# A fitted model's guesses for possibly hypothetical materials

formula  space group  case  theory  remark  result
cubic GaAs (111)A covered by orthorhombic Cd₂GeAs₄ (100), coincidence cell 2  -  -  ML-r2SCAN+rVV10 with HSE06 band edges  -  ΔEv (Cd₂GeAs₄ relative to GaAs) 0.15 eV
Ga3 H1 Na4 O13 Si3  P6₃, hexagonal  -  ML-DFT (r2SCAN)  -  ΔEf -2.41 eV/atom
Ag1 Rb3 Si4  Pmmn, orthorhombic  -  ML-DFT (r2SCAN)  without LO-TO splitting  maximum zone-center phonon frequency (no LO-TO splitting) 473 1/cm
IrP₂ (iridium diphosphide)  P2₁/c, monoclinic  nitrogen replacing phosphorus (N_P), in the growth that favours it most  ML-r2SCAN with HSE06 band edges  further charges may be stable  defect formation energy at mid-gap 2.41 eV
Zn14SiTe16  I-42m  (110) surface  ML-r2SCAN+rVV10  -  E_surf 0.47 J m-2
Ag1 Cl3 Mn1  R3̄m, rhombohedral  -  ML-r2SCAN+U+rVV10  -  electron band mass 0.40 m₀
Co2 K1 N2 Th1  P4₂/mcm, tetragonal  -  ML-DFT (r2SCAN)  -  estimated electronic band gap 0.00 eV
film of CuZn (110) on Si₂N₂O (010)  -  -  ML-r2SCAN+rVV10  this method failed a lab check  reversible work per unit area to separate the interface into two free surfaces 1.70 J m-2
C1 F3 Ge2 N2 O3 Se2  P2₁/c, monoclinic  -  ML-hybrid DFT (HSE06)  -  estimated electronic band gap 3.34 eV
Au2 Ge1 Sr1  Cmcm, orthorhombic  -  ML-DFT (r2SCAN)  -  modulus of rigidity 20.9 GPa
amorphous Ni82Ta18 oxynitride with 70% N  -  -  ML-DFT (r2SCAN)  a learned potential made the glass  static relative permittivity 18.3
pyrochlore-type In₂Pd₂O₇  -  -  ML-DFT (r2SCAN)  -  modulus of rigidity 104 GPa